ML-RPBE gives the (010) surface of LiSr3Pd (P-1) an adsorption energy of H by RPBE of -0.48 eV. an ML model of the study of adsorption in HSE06+D4 (starting from r²SCAN's structures) gives the (111) surface of GaCo30B9W2 (Fm-3m, No. 225) an adsorption energy of S by HSE06+D4 of -2.58 eV. an ML model of the study of adsorption in HSE06+D4 (starting from r²SCAN's structures) predicts that the (10-10) surface of Pd2InMg (P-6m2) has an adsorption energy of H by HSE06+D4 of -0.47 eV. ML-RPBE predicts that the (100) surface of CdAl2O4 (Fd-3m) has an adsorption energy of O by RPBE of 2.76 eV. an ML model of the study of adsorption in HSE06+D4 (starting from r²SCAN+rVV10's structures) gives the (1110) surface of ZnCd4Te5 (I-4m2) an adsorption energy of CO by HSE06+D4 of -0.33 eV. an ML model of the study of adsorption in HSE06 (starting from r²SCAN's structures) gives the (10-1) surface of Fe3Pt4Si (P-1, No. 2) an adsorption energy of Cl by HSE06 of -1.26 eV. ML-RPBE gives the (0001) surface of Sc2CoAgGa2 (P3m1) an adsorption energy of H by RPBE of -0.37 eV. ML-DFT (r2SCAN) gives the (0001) surface of La2Sr7 (P-3m1, No. 164) an adsorption energy of O by r2SCAN of -3.07 eV. ML-RPBE gives the (32-1) surface of KNO (C2/m, No. 12) an adsorption energy of C by RPBE of 4.51 eV. ML-DFT (r2SCAN) predicts that the (112) surface of CaMnGa3 (I-4m2) has an adsorption energy of H by r2SCAN of -0.33 eV. ML-RPBE predicts that the (112) surface of Mg3CoSi6Ni3 (I4/mmm, No. 139) has an adsorption energy of S by RPBE of -1.48 eV. ML-RPBE gives the (001) surface of Y2Pt4Rh3 (Cmce, No. 64) an adsorption energy of OH by RPBE of -0.69 eV. ML-BEEF-vdW, on RPBE's structures predicts that the (102) surface of TaAgRh2 (P4/mmm) has an adsorption energy of H by BEEF-vdW of -0.59 eV. ML-DFT (r2SCAN) gives the (103) surface of CoMnS2 (I-42d, No. 122) an adsorption energy of F by r2SCAN of -0.35 eV. ML-RPBE gives the (02-21) surface of La2NbAl3 (R-3m, No. 166) an adsorption energy of OOH by RPBE of 1.80 eV. ML-RPBE gives the (011) surface of Er2VGa4Ge4 (Immm, No. 71) an adsorption energy of N by RPBE of -0.22 eV.